These calculated values have been blurred a little, so none is exact

crystal & space group & system & method & remark & result \\
\hline
β-Si3N4 & - & nearest-neighbor pair of carbon at a silicon site and an aluminum atom occupying a silicon site & approximate HSE06 & - & complex binding energy for total charge -2 -0.29 eV \\
monoclinic HfO2 & P21/c & N on O's site next to S on O's site & approximate HSE06 & a level of N_O–S_O may be missing & binding energy (positive if they attract) (N_O(-1) + S_O(+2) → N_O–S_O(+1)) 1.73 eV \\